Estimates, from a fitted model

ML-estimated E_g^dir [eV]:
Rb1.5Cs0.5GeBr6 | 2.4
ScInTe$_3$ | 1.1
BaTb$_2$S$_2$Br$_4$ | 3.6
Zn$_3$SbN | 0.76
AgCl$_4$In | 4.3
Ti$_{0.7}$Zr$_{0.3}$ClO$_{0.43}$ | 1.0
Ce$_4$Mo$_6$Ru$_3$O$_{30}$ | 2.0
BiSCl$_{0.11}$I$_{0.89}$ | 1.7
Ba0.57Sr0.43TiO3 | 3.7
Li$_4$RhH$_6$ | 2.9
AgSb0.5In0.5S2 | 2.1
Sr2AlNbS6 | 1.8
CrSnS$_3$ | 1.4
TlNb$_{0.02}$As$_{0.98}$AuSe$_3$ | 1.3
La$_{0.88}$Bi$_{1.12}$S$_3$ | 1.4
Co$_2$As$_{10}$O$_{23}$ | 3.5